README: all listed values are machine-learned estimates of what the stated method would give and should not be cited as calculations or measurements. Some random noise has been added.

Next is the In(101)/ZrO2(111) (baddeleyite structure) interface after the addition of N at a dose of 3.4e14 cm^-2 (remark: this method failed a lab check: a work of adhesion's change between two substrates), where ML-r2SCAN+rVV10 puts the relaxed separation work at about 0.7 J/m².
The ML-r2SCAN result for the segregation energy (minimum dopant energy over interface sites minus its energy within the semiconductor) of the N_Si substitutional defect at the interface of BaSi6 on Si(001) (remark: an idealized interface) is about -2.74 eV.
The table lists the ML-r2SCAN relaxed separation energy per unit area for Pt(111) on LaInO3(001) (orthorhombic perovskite structure) with 5.1 Zr atoms per square nanometre trapped beneath the film (remark: not checked against measurements) as about 2.2 J/m².
Next is the Bi(0001)/ZrO2(001) (baddeleyite structure) boundary decorated with F at 12.1 atoms per nm² (remark: this method failed a lab check: a work of adhesion's change between two substrates), where ML-r2SCAN+rVV10 puts the work of separation (relaxed, with the impurity staying on whichever surface gives the lower energy) at 1.1 J/m².
In ML-r2SCAN, the segregation energy (best interface site versus semiconductor bulk, negative values favour pile-up) associated with a substitutional As atom at the junction of amorphous Sc0.6La0.4O1.5 and Si(001) (remark: an idealized interface; a learned potential made the glass) is about -0.5 eV.
Evaluating the interfacial work of separation (both surfaces relaxed, impurity retained by the one that binds it more strongly) for the Mo(110)/Ta3N5(110) (pseudobrookite structure) junction incorporating 4.4 H atoms per square nanometre (remark: this method failed its lab check) with ML-r2SCAN+rVV10 gives 2.3 J/m2.
Using ML-r2SCAN, we find that the segregation energy (negative when the best interface site is more stable than a site inside the semiconductor) for Bi at a site normally held by Si at the buried interface of Mg (hcp)-covered Si(111) (remark: an idealized interface) is -1.0 eV.
ML-HSE06 | Re on the Ge sublattice next to B occupying one Ge site in SiGe | neutral-state binding energy | about 0.2 eV
The ML-HSE06 functional places the complex binding energy (sum of the two neutral formation energies minus that of the neutral pair) for an interstitial Al atom adjacent to Ag substituting for Ge in Ge (Fd-3m) at 2.8 eV.
The value we adopt for the ML-HSE06 binding energy (energy released when two neutral defects form a neutral pair) of substitutional N on the Si site as a nearest neighbour of one Cd atom in place of a host Ge atom in SiGe, ordered as zinc blende (the real alloy is random) is about 2.30 eV.
Entry for substitutional Mg at the interface of Si(001) with an overlayer of Mo (bcc) (remark: an idealized interface): ML-r2SCAN segregation energy per atom (most stable interface position minus a position inside the semiconductor) = -2.67 eV.
